Surrogate-model predictions

* BAs in F-43m, Ba migration by the vacancy mechanism, zinc-blende, on B's site, paired with a vacancy of B, charge -2: ML-estimated r²SCAN migration barrier 3.66 eV
* Ge in Fd-3m, Sb migration by the interstitial mechanism, diamond-cubic, charge -1: ML-predicted HSE migration barrier 1 eV
* orthorhombic NiSi, Si-vacancy-assisted migration of Si-site O: ML-r²SCAN migration barrier 1.7 eV
* tetragonal ZrO2, Co diffusing interstitially, charge state 0: surrogate r²SCAN migration barrier 1.46 eV
* diamond-cubic Si, Si-vacancy-assisted migration of Si-site Li, charge state -1: ML-r²SCAN migration barrier 1.64 eV
* 3C-SiC, As diffusing interstitially, charge state +2: ML-r²SCAN migration barrier 2.68 eV
* SnO2 in P42/mnm, Ge migration by the interstitial mechanism, rutile, charge +4: ML-r²SCAN migration barrier 0.59 eV
* zircon-type ZrSiO4, O-vacancy-assisted migration of O-site Cl, charge state +1: surrogate r²SCAN migration barrier 4.07 eV
* tetragonal SnO, Sc diffusing interstitially, charge state +3: estimated r²SCAN migration barrier 0.89 eV
* fluorite-type NiSi2, Ni-vacancy-assisted migration of Ni-site Br: ML-r²SCAN migration barrier 3.04 eV
* θ-Al2O3, Cu diffusing interstitially, charge state +2: ML-HSE migration barrier 0.5 eV
* ordered crystalline InGaZnO4, B diffusing interstitially, charge state +1: ML-r²SCAN migration barrier 1.17 eV
* rutile TiO2, Cu diffusing interstitially, charge state +3: ML-estimated r²SCAN migration barrier 0.41 eV
* orthorhombic YF3, Sb diffusing interstitially, charge state +3: surrogate HSE migration barrier 1.7 eV
* bixbyite Y2O3, O-vacancy-assisted migration of O-site P, charge state +3: ML-HSE migration barrier 1.68 eV
* zinc blende GaSb, Ga-vacancy-assisted migration of Ga-site Ge, charge state +2: estimated r²SCAN migration barrier 1.9 eV
* ZnS in F-43m, N migration by the interstitial mechanism, zinc-blende, charge -3: ML-r²SCAN migration barrier 1.68 eV
* garnet Y3Al5O12, O-vacancy-assisted migration of O-site Cl, charge state +3: estimated r²SCAN migration barrier 2.01 eV
* hexagonal La2O3, La-vacancy-assisted migration of La-site Nb, charge state -1: ML-estimated HSE migration barrier 2.06 eV
* CdTe in F-43m, W migration by the interstitial mechanism, zinc-blende, charge +2: estimated r²SCAN migration barrier 0.96 eV
* zinc blende AlAs, Pd diffusing interstitially, charge state 0: ML-r²SCAN migration barrier 0.5 eV
* ordered ferroelectric Hf0.5Zr0.5O2, Ar diffusing interstitially, charge state 0: estimated HSE migration barrier 1.47 eV
* zinc blende GaP, Ga-vacancy-assisted migration of Ga-site Ni, charge state -2: ML-r²SCAN migration barrier 2.1 eV
* wurtzite AlN, Pd diffusing interstitially, charge state +1: ML-predicted r²SCAN migration barrier 0.99 eV
* hcp Ti, Ti-vacancy-assisted migration of Ti-site Se: estimated r²SCAN migration barrier 0.96 eV
* BN in F-43m, K migration by the interstitial mechanism, zinc-blende, charge +1: ML-r²SCAN migration barrier 1.86 eV
* diamond-cubic C, C-vacancy-assisted migration of C-site Ga, charge state 0: ML-predicted r²SCAN migration barrier 9.11 eV
* fluorite-type CaF2, Pd diffusing interstitially, charge state 0: ML-estimated r²SCAN migration barrier 0.82 eV
* YOF in R-3m, Au migration by the interstitial mechanism, rhombohedral, charge -1: ML-estimated r²SCAN migration barrier 1.45 eV
* LiTaO3 in R3c, In migration by the interstitial mechanism, rhombohedral, charge +1: estimated r²SCAN migration barrier 1.14 eV
* bixbyite Sc2O3, W diffusing interstitially, charge state +6: surrogate r²SCAN migration barrier 2.82 eV
* rutile GeO2, Br diffusing interstitially, charge state -1: surrogate HSE migration barrier 0.39 eV